Output of a DFT surrogate for known or invented materials (not simulated directly):

- SrPd2Sn (space group Cmcm): ML-r²SCAN wavelength of the reflectance dip 443 nm
- AlSAuZn (space group F-43m): ML-r²SCAN wavelength of the reflectance dip 443 nm
- Pt4RuCa2Ge3 (space group P-4m2, no. 115): ML-r²SCAN wavelength of the reflectance dip 515 nm
- Y2Pd6AlB (space group R-3m): ML-r²SCAN wavelength of the reflectance dip 672 nm
- Ir4Ba3Ge4 (space group I-43m, no. 217): ML-r²SCAN wavelength of the reflectance dip 539 nm
- Hf24Ge15Bi (space group Imm2, no. 44): ML-r²SCAN wavelength of the reflectance dip 545 nm
- CuYTa (space group Imm2, no. 44): ML-r²SCAN wavelength of the reflectance dip 524 nm
- Hg3PdGd (space group I4mm, no. 107): ML-r²SCAN wavelength of the reflectance dip 460 nm
- Sr5GaIr12Pt2Rh9 (space group P-1): ML-r²SCAN wavelength of the reflectance dip 555 nm
- Au4Ir10Ni6In3Ti24 (space group P4/mmm, no. 123): ML-r²SCAN wavelength of the reflectance dip 516 nm
- Mo4Sc6AmEr3N3 (space group Cmcm, no. 63): ML-r²SCAN wavelength of the reflectance dip 526 nm
- GaZn16Y2 (space group R3m, no. 160): ML-r²SCAN wavelength of the reflectance dip 677 nm